| Crystal | Space group | System | Functional | E_mig [eV] |
|---|---|---|---|---|
| CdGeTe2 | R3m | Cd vacancy (Vac_Cd) diffusion, ion charge: 2, path: the easiest | ML-HSE06 on a learned potential's paths | 0.71 |
| SnFeCu6S8 | F-43m | S interstitial migration, path: the easiest | ML-r²SCAN on a learned potential's paths | 0.46 |